Values estimated by a neural network for known or invented materials (not calculations):

ML-r²SCAN predicts that Cu2ZnGe2 (P3m1) has an atomic volume of 15.6 A^3/atom.